a-Al18Y16.4Hf7.6O40.6N17.4; ML-r2SCAN with HSE06's shift (remark: a learned potential made the glass; this method failed a lab check); estimated Tauc gap: 4.02 eV
V-Ir compound VIr [Pm-3m], (100)-oriented surface; ML-r2SCAN; surface energy: 2.83 J/m2